Rough figures, taken from calculations and perturbed at random.

For a H–H defect pair (H_i–H_i) in rock-salt MgO, the metastable transition level above valence band (+1/0) at the approximate DFT-HSE06 level of theory is 3.0 eV.
The binding energy (positive if they attract) (N_O(+5) + v_O(+2) → N_O–v_O(+7)) that approximate PBE0 assigns to N on O's site next to a vacancy of O in HfZrO4 (Pc, an ordered alloy) (remark: the host may rearrange around N_O–v_O(+7); N_O–v_O(+7) may not be converged; the host may rearrange around N_O(+5); N_O(+5) may not be converged; a level of N_O–v_O may be missing) is -0.36 eV.
Based on approximate DFT-HSE06, the binding energy (positive if they attract) (between neutral defects) for a Hf–O defect pair (Hf_Si–O_i) in β-Si3N4 (P63/m, hexagonal) is estimated at about 1.2 eV.
Based on approximate DFT-r2SCAN, the segregation energy (from the interior of Ge) for substitutional Sn on the Ge site at the GaAs/Ge(110) interface (at a coverage of 1.46 × 10¹⁴ atoms cm⁻²) is estimated at -0.14 eV.
Entry for the InAs–AlAs1−xSbx (x = 0.5) heterointerface, coherently strained to (001)-oriented GaSb: approximate HSE06+SOC electron barrier from the first layer into the second = about 1.16 eV.
The approximate r²SCAN+rVV10 result for the work of separation of Ti5Te4(110) on top of CdSnAs2(110) (remark: this method failed a lab check: work of separation) is about 1.36 J/m².
The approximate r²SCAN+rVV10 with HSE06 band edges prediction for the conduction offset (film less substrate) of the La2Hf2O7(110)/Sr3BiN(110) interface is about 1.38 eV.
